Rough figures, taken from calculations and perturbed at random.

Approximate DFT-r2SCAN puts the metastable (6+/7+) CTL above the VBM for the tungsten–sulfur complex (W_{Hf}–S_{O}) in monoclinic hafnia (remark: S_O–W_Hf(+6) may not be converged; the host may rearrange around S_O–W_Hf(+6); a level of S_O–W_Hf may be missing) at -0.5 eV.
The entry for substitutional nitrogen on the oxygen site in rutile germania (P42/mnm, #136) records the approximate PBE0 metastable (+/2+) CTL above the VBM as about 0.72 eV.
Based on approximate DFT-HSE06, the metastable (+/2+) CTL above the VBM for the indium–carbon complex (In_{Ga}–C_{O}) in β-gallium(III) oxide (remark: the host may rearrange around C_O–In_Ga(+2)) is estimated at 2.62 eV.
The approximate DFT-r2SCAN prediction for the metastable (5+/6+) CTL above the VBM of the nitrogen–fluorine complex (N_{O}–F_{O}) in HZO (Pc, #7, ordered arrangement of the alloy atoms) (remark: the host may rearrange around F_O–N_O(+6); F_O–N_O(+6) may not be converged) is about -0.44 eV.
Method: approximate DFT-r2SCAN; property: metastable (−/0) CTL above the VBM; structure: the hydrogen–vacancy complex (H_{i}–V_{Hf}) in zircon-type hafnium orthosilicate; value: 0.2 eV.
The approximate DFT-HSE06 data give the metastable (0/+) CTL above the VBM for an arsenic monovacancy in aluminum arsenide as 1.16 eV.
The metastable (+/2+) CTL above the VBM obtained with approximate DFT-HSE06 for the sulfur–germanium complex (S_{O}–Ge_{Si}) in alpha-quartz silicon dioxide is about 0.0 eV.
The approximate DFT-HSE06 data give the metastable (2+/3+) CTL above the VBM for C on O's site next to Cl on O's site in monoclinic ZrO2 (P21/c) (remark: a level of C_O–Cl_O may be missing) as 2.9 eV.
The approximate DFT-r2SCAN number for the metastable (+/2+) CTL above the VBM of Cl on O's site next to Sc on Zr's site in monoclinic ZrO2 (P21/c) is about 0.01 eV.
In this work, the metastable (2−/−) CTL above the VBM for Al on Zr's site next to La on Zr's site in monoclinic ZrO2 (P21/c) at the approximate DFT-r2SCAN level is 1.16 eV.
This section concerns the strontium–silicon complex (Sr_{Hf}–Si_{Hf}) in monoclinic hafnia (P21/c, #14), whose metastable (2−/−) CTL above the VBM in approximate DFT-HSE06 is about 1.41 eV.
Note that the approximate DFT-r2SCAN metastable (+/2+) CTL above the VBM for C on O's site in monoclinic HfO2 (P21/c) is about 1.73 eV.
For a system consisting of interstitial lithium in m-hafnia, the approximate DFT-HSE06 metastable (0/+) CTL above the VBM is 5.23 eV.
The short answer is that the approximate DFT-HSE06 metastable (2+/3+) CTL above the VBM for the vacancy–chlorine complex (V_{Se}–Cl_{Se}) in zinc(II) selenide is about 1.10 eV.
The approximate DFT-HSE06 prediction for the metastable (2−/−) CTL above the VBM of the vacancy–vacancy complex (V_{Zn}–V_{Zn}) in zinc(II) oxide (remark: the host may rearrange around v_Zn–v_Zn(-1)) is about 2.04 eV.
Next is the magnesium–fluorine complex (Mg_{Sc}–F_{O}) in bixbyite scandia (remark: a level of F_O–Mg_Sc(-2) may be missing), where approximate DFT-HSE06 puts the metastable (2−/−) CTL above the VBM at 5.18 eV.
The approximate DFT-HSE06 value of the metastable (5+/6+) CTL above the VBM for the sulfur–sulfur complex (S_{O}–S_{O}) in monoclinic hafnia (remark: S_O–S_O(+6) may not be converged; the host may rearrange around S_O–S_O(+6); a level of S_O–S_O may be missing) is 1.8 eV.
